These calculated values have been blurred a little, so none is exact

Calculations on an Al substitutional on Si neighboring the F interstitial in 4H-SiC (No. 186) with approximate HSE06 yield a pair binding energy (isolated defects minus complex) for Al_Si[1-] + F_i[1+] -> (Al_Si–F_i)[0] of 1.4 eV.
Calculations on a B substitutional on Si neighboring a F substitutional on O in α-quartz SiO2 with approximate HSE06 (remark: B_Si–F_O(-2) has rearranged away from the named sites) yield a pair binding energy (isolated defects minus complex) for B_Si[1-] + F_O[1-] -> (B_Si–F_O)[2-] of -1.22 eV.
With approximate HSE06, we obtain for an Al substitutional on La neighboring a La vacancy in hexagonal La2O3 (No. 164) (remark: the host may rearrange around Al_La–v_La(0); Al_La–v_La can rearrange into a lower defect; the host may rearrange around v_La(0)) a pair binding energy (isolated defects minus complex) for neutral pair from neutral constituents of 0.33 eV.
With approximate HSE06, we obtain for a Be substitutional on Ga neighboring a Fe substitutional on Ga in alpha-GaN a pair binding energy (isolated defects minus complex) for neutral pair from neutral constituents of 0.05 eV.
Calculations on Al on Hf's site next to Si on Hf's site in HfO2 (Pca21) with approximate HSE06 yield a pair binding energy (isolated defects minus complex) for Fermi level at the conduction band minimum of 0.2 eV.
With approximate HSE06, we obtain for N on O's site next to Sn on Ga's site in beta-Ga2O3 (C2/m) a pair binding energy (isolated defects minus complex) for N_O[1-] + Sn_Ga[1+] -> (N_O–Sn_Ga)[0] of 0.92 eV.
Calculations on a Sc vacancy neighboring the H interstitial in cubic Sc2O3 (No. 206) with approximate HSE06 yield a pair binding energy (isolated defects minus complex) for V_Sc[3-] + H_i[1+] -> (V_Sc–H_i)[2-] of 1.92 eV.
With approximate HSE06, we obtain for a substitutional B dopant neighboring the Na interstitial in diamond cubic Si (No. 227) a pair binding energy (isolated defects minus complex) for B_Si[1-] + Na_i[1+] -> (B_Si–Na_i)[0] of -0.04 eV.
Calculations on Hf on Al's site next to Y on Al's site in wurtzite AlN (P63mc) with approximate HSE06 yield a pair binding energy (isolated defects minus complex) for Hf_Al[0] + Y_Al[0] -> (Hf_Al–Y_Al)[0] of 0.41 eV.
Calculations on an Y substitutional on Hf neighboring an Y substitutional on Hf in ordered Hf0.5Zr0.5O2 (No. 7) (compositionally ordered alloy) with approximate HSE06 (remark: the host may rearrange around Y_Hf–Y_Hf(+1); the host may rearrange around Y_Hf(+1)) yield a pair binding energy (isolated defects minus complex) for Y_Hf[0] + Y_Hf[1+] -> (Y_Hf–Y_Hf)[1+] of 0.21 eV.